At the ML-r2SCAN+rVV10 with HSE06 band edges level, a SiC(110) [F-43m]/hexagonal Li₃P(10-10) heterostructure, coincidence cell 2 shows a barrier height for electrons going from Li₃P to SiC of 0.25 eV.
At the ML-r2SCAN+rVV10 with HSE06 band edges level, R-3m KHoS2(0001) on I-42d CuInSe2(101) (remark: 4f levels left out) shows a barrier height for electrons going from CuInSe₂ to KHoS₂ of 3.15 eV.
According to ML-r2SCAN+rVV10 with HSE06 band edges, a scheelite-type SrZnF₄(001)/hexagonal WSe₂(0001) heterostructure has a barrier height for electrons going from WSe₂ to SrZnF₄ of 1.37 eV.
According to ML-r2SCAN+rVV10 with HSE06 band edges, a hexagonal MoS₂(0001)/cubic Si(111) heterostructure has a barrier height for electrons going from Si to MoS₂ of 0.24 eV.
At the ML-r2SCAN+rVV10 with HSE06 band edges level, an orthorhombic MgSiN₂(100)/cubic Bi₄Si₃O₁₂(110) heterostructure shows a barrier height for electrons going from Bi₄Si₃O₁₂ to MgSiN₂ of 1.78 eV.
According to ML-r2SCAN+rVV10 with HSE06 band edges, a hexagonal ZnO(10-10)/rhombohedral Bi₂Se₃(0001) heterostructure has a barrier height for electrons going from Bi₂Se₃ to ZnO of 1.72 eV.
At the ML-r2SCAN+rVV10 with HSE06 band edges level, a hexagonal BeO(11-20)/tetragonal Sr₂ZnN₂(001) heterostructure shows a barrier height for electrons going from Sr₂ZnN₂ to BeO of 3.76 eV.
According to ML-r2SCAN+rVV10 with HSE06 band edges, F-43m GaN(110) on C2/m Sc2Si2O7(010) has a barrier height for electrons going from Sc₂Si₂O₇ to GaN of -1.59 eV.
According to ML-r2SCAN+rVV10 with HSE06 band edges, a cubic ZnSe(110)/tetragonal Cu₂CdSiTe₄(001) heterostructure has a barrier height for electrons going from Cu₂CdSiTe₄ to ZnSe of -0.16 eV.
According to ML-r2SCAN+rVV10 with HSE06 band edges, a tetragonal Ba₂HfS₄(001)/monoclinic YTaO₄(11-1) heterostructure has a barrier height for electrons going from YTaO₄ to Ba₂HfS₄ of -1.87 eV.
According to ML-r2SCAN+rVV10 with HSE06 band edges, Fdd2 TiP2S6(110) on F-43m InSb(100) has a barrier height for electrons going from InSb to TiP₂S₆ of 0.23 eV.
According to ML-r2SCAN+rVV10 with HSE06 band edges, Fm-3m BaF2(110) on Fddd SrN6(011), fit 2 has a barrier height for electrons going from SrN₆ to BaF₂ of 1.30 eV.